Q: What does ML-DFT (r2SCAN) give for KAs<sub>4</sub>N<sub>7</sub> [Pnma, no. 62]?
A: The F<sub>vib</sub> including zero-point energy at 298 K is 53 meV/atom.

Q: What does ML-r2SCAN+rVV10 give for BaSm2AlTe5 [Pnma]?
A: The F<sub>vib</sub> including zero-point energy at 298 K is -60 meV/atom.

Q: What does ML-DFT (r2SCAN) give for BaAsF<sub>7</sub> [P2<sub>1</sub>/m, no. 11]?
A: The F<sub>vib</sub> including zero-point energy at 298 K is 17 meV/atom.

Q: What does ML-r2SCAN+U give for Pb<sub>3</sub>Co(SO<sub>3</sub>)<sub>4</sub> [I4<sub>1</sub>/a, no. 88]?
A: The F<sub>vib</sub> including zero-point energy at 298 K is 33 meV/atom.

Q: What does ML-DFT (r2SCAN) give for ZnInAlS4 [I-4]?
A: The F<sub>vib</sub> including zero-point energy at 298 K is 0 meV/atom.

Q: What does ML-DFT (r2SCAN) give for Ba4In3Ga16Pt6 [P63/mmc]?
A: The F<sub>vib</sub> including zero-point energy at 298 K is -48 meV/atom.

Task: estimate the ML-r2SCAN+U result for NiSiTeO<sub>6</sub> [I4<sub>1</sub>md, no. 109].
Answer: F<sub>vib</sub> including zero-point energy at 298 K 70 meV/atom

Q: What does ML-DFT (r2SCAN) give for CsGe<sub>4</sub>O<sub>3</sub>N<sub>2</sub>H<sub>4</sub>I [P-1, no. 2]?
A: The F<sub>vib</sub> including zero-point energy at 298 K is 86 meV/atom.

Q: What does ML-DFT (r2SCAN) give for Ba3Ta2O7 [I4/mmm]?
A: The F<sub>vib</sub> including zero-point energy at 298 K is 15 meV/atom.

Task: estimate the ML-r2SCAN+U result for NiMn<sub>4</sub>O<sub>8</sub> [C2/m, no. 12].
Answer: F<sub>vib</sub> including zero-point energy at 298 K 55 meV/atom

Q: What does ML-DFT (r2SCAN) give for U<sub>2</sub>AgTe<sub>5</sub> [Pnma, no. 62]?
A: The F<sub>vib</sub> including zero-point energy at 298 K is -71 meV/atom.

Task: estimate the ML-DFT (r2SCAN) result for sodium metathioborate [R-3c, no. 167].
Answer: F<sub>vib</sub> including zero-point energy at 298 K 12 meV/atom